1. C₄H₈N₂NiO₆ (P2₁/c, monoclinic): ML-r²SCAN+U volumetric mass density 2.01 g cm⁻³
2. Na₆Sc₄Sb₃As₃Se₁₈ (Pmmn, orthorhombic): ML-HSE06+D3 volumetric mass density 4.76 g cm⁻³
3. Bi₄TaO₄(PO₄)₃ (P2₁, monoclinic): ML-r²SCAN+rVV10 volumetric mass density 7.09 g cm⁻³
4. Mg₈C₈BiSb₁₅ (C2, monoclinic): ML-HSEsol volumetric mass density 4.98 g cm⁻³
5. ZrMnGa₄Co₄Cu₆ (C222, orthorhombic): ML-r²SCAN volumetric mass density 8.52 g cm⁻³
6. Y₃Cu₄Sn₄ (Immm, orthorhombic): ML-r²SCAN volumetric mass density 7.32 g cm⁻³
7. Sm₂Al₃GaSi₂Pd₁₂ (R3, rhombohedral): ML-r²SCAN volumetric mass density 9.1 g cm⁻³
8. Ti₂CrB₂ (P4/mbm, tetragonal): ML-r²SCAN volumetric mass density 5.28 g cm⁻³